Machine-learning estimates, not calculations

rutile TiO2, Ge interstitial with charge 0; ML-predicted r2SCAN; kinetic barrier to long-range diffusion: 0.71 eV
Y2O3 (Ia-3), mobile interstitial F with charge +1, bixbyite; surrogate r2SCAN; activation energy for migration: 1.91 eV
ZnSe (F-43m), vacancy-mediated P diffusion, zinc-blende, on Se's site, paired with a vacancy of Se, charge +1; ML-estimated r2SCAN; migration barrier: 1.73 eV
diamond, Cl on C moving with a neighbouring V_C in the +1 charge state; ML-estimated HSE06; migration energy: 7.28 eV
zinc-blende GaP, mobile interstitial As in charge state -1; ML-predicted r2SCAN; migration energy: 0.82 eV
carborundum (SiC) (F-43m), interstitial vanadium diffusion, 3C, doubly positive; estimated HSE06 hybrid DFT; migration barrier: 3.1 eV
BeO, -2 state of S on interstitial sites, wurtzite; surrogate r2SCAN; activation energy for migration: 2.42 eV
SnO (P4/nmm), +1 state of Br_i, tetragonal; surrogate HSE06; migration barrier: 0.86 eV